## (210) ZrVN surface [P4/nmm]
ML-PBEsol results
workfunction: 3.38 eV

## bilayer GeCl2
ML-r2SCAN+rVV10 results
remark: this method failed a lab check
work of separation W_sep: 0.208 J/m²

## Rh2Sb deposited on GaN(000-1)
ML-r2SCAN results
interface energy E_int: 1.59 J/m²

## YPd3(100) (Pm-3m)/CuAlO2(01-12) (R-3m) Schottky contact
ML-r2SCAN+rVV10 with HSE06 band edges results
remark: this method failed a lab check
Schottky barrier Φn: 1.52 eV

## P42/mnm MgF2(100) on R-3m Cs2O(0001)
ML-r2SCAN+rVV10 results
remark: this method failed a lab check
W_sep: 0.21 J/m²

## (11-22) Ni3GaSi5 surface [P3m1]
ML-r2SCAN results
workfunction: 4.75 eV

## amorphous Si81La10B9 oxynitride with 8% N
ML-r2SCAN results
remark: a learned potential made the glass
DC dielectric constant: 5.72

## CsLaCdS3 [Cmcm], Cu incorporated on the Cd sublattice
an ML model of the study of a defect (r2SCAN, against HSE06's band edges, with one trapped carrier's self-interaction removed) results
remark: further charges may be stable
defect formation enthalpy at mid-gap EF under the growth conditions most favourable to the defect: 0.15 eV

## SiBr2O6F2 [P-3m1]
ML-HSE06+D3 results
ΔHf: -0.96 eV per atom

## amorphous La66Al34 oxynitride with 11% N
ML-r2SCAN+rVV10 results
remark: a learned potential made the glass
E-modulus: 87 GPa

## glassy AlTiHfSrOx (Al:Ti:Hf:Sr = 41:37:16:6)
ML-r2SCAN+rVV10 results
remark: a learned potential made the glass
E-modulus: 132 GPa

## Hf3MoN4 [P63/mmc], (10-12) surface
ML-r2SCAN results
surface formation energy: 1.88 J/m²

## Zr2Rh6B [Fm-3m]
ML-r2SCAN, quasi-harmonic to first order results
average linear CTE at room temperature (r2SCAN): 7.8 ppm/K

## Na4MgWO6 [Fdd2], Ni incorporated on the Mg sublattice
ML-r2SCAN with HSE06 band edges results
remark: further charges may be stable
(+1/0) CTL above the VBM: 1.51 eV

## Mg2Te2O7 [Cm]
ML-r2SCAN results
ΔHf: -1.77 eV per atom

## Er3Si5 on CdSe(10-10)
ML-r2SCAN results
interface energy E_int: -0.73 J/m²